Machine-learning estimates, not calculations

beta-Ga2O3 (C2/m), Ta_Ga substitution beside nitrogen on the oxygen site | estimated HSE06 | binding energy (positive if they attract) (Fermi level at the conduction band's bottom): 0.28 eV
ZB GaAs, first-neighbour pair formed by the Li interstitial and Br occupying one As site | estimated HSE06 | binding energy of the pair in charge state +1: 0.19 eV
wurtzite GaN (P63mc), single F interstitial and the Hf-on-Ga substitution on neighbouring sites | surrogate HSE06 | pair binding energy at total charge +2: 0.01 eV
HfSiO4 (I41/amd), Ga_Hf-Re_Hf complex | estimated HSE06 | binding energy for Ga_Hf(-1) + Re_Hf(-3) → Ga_Hf–Re_Hf(-4): -0.64 eV
diamond cubic Si, first-neighbour pair formed by substitutional As on the Si site and Re occupying one Si site | surrogate HSE06 | binding energy associated with As_Si(+1) + Re_Si(0) + e⁻ → As_Si–Re_Si(0): 0.68 eV
wurtzite AlN, interstitial Ni immediately neighbouring an extra Fe atom between lattice sites | surrogate HSE06 | complex binding energy, Fe_i(+1) + Ni_i(0) → Fe_i–Ni_i(+1): 0.44 eV
α-Al2O3, Mg substituting for Al with one Sn atom in place of a host Al atom as its nearest neighbour | ML-estimated HSE06 | binding energy (positive if they attract) (between neutral defects): 5.82 eV
h-BN, Sn on B's site next to interstitial H | ML-predicted HSE06 | binding energy (positive if they attract) (Sn_B(+1) + H_i(+1) → Sn_B–H_i(+2)): -0.44 eV
Hf0.5Zr0.5O2 in hafnia's polar orthorhombic form, with Hf and Zr in alternate (001) planes, fluorine interstitial beside a Sb_Zr substitution | surrogate HSE06 | complex binding energy, Sb_Zr(-2) + F_i(-1) → Sb_Zr–F_i(-3): 0.11 eV
monoclinic ZrO2, single Mo atom replacing Zr directly beside In substituting for Zr | ML-estimated HSE06 | binding energy (positive if they attract) (between neutral defects): 2.98 eV
wurtzite BeO (P63mc), B_Be-Ni_i pair | surrogate HSE06 | binding energy of the neutral pair: 1.77 eV
zinc-blende ZnSe, nearest-neighbor pair of substitutional Zr on the Zn sublattice and substitutional Si on the Se sublattice | ML-estimated HSE06 | pair binding energy at total charge 0: 2.07 eV
rutile SnO2, Ni in place of one Sn atom beside substitutional Ga on the Sn sublattice | surrogate HSE06 | binding energy (positive if they attract) (Ga_Sn(+1) + Ni_Sn(0) → Ga_Sn–Ni_Sn(+1)): 0.62 eV
bixbyite In2O3, Fe at an In site paired with K in place of one In atom | ML-estimated HSE06 | binding energy (attraction positive) for Fe_In(0) + K_In(0) → Fe_In–K_In(0): 0.76 eV
beta-Si3N4 (P63/m), substitutional Fe on the Si site and Ge on the Si sublattice on neighbouring sites | ML-estimated HSE06 | binding energy (positive if they attract) (Fe_Si(-2) + Ge_Si(0) → Fe_Si–Ge_Si(-2)): 0.01 eV
zinc-blende BAs, P occupying one As site paired with one C atom in an interstitial position at nearest-neighbour distance | ML-estimated HSE06 | defect-pair binding energy for P_As(0) + C_i(+2) → P_As–C_i(+2): 0.53 eV